According to ML-r2SCAN with HSE06 band edges, Cr_Hf in HfS₂ (hafnium(IV) sulfide) [Fd-3m] (at the allowed chemical potentials that minimize its formation energy) (remark: further charges may be stable) has a formation energy in the +2 charge state with the Fermi level at the valence band maximum of 0.71 eV.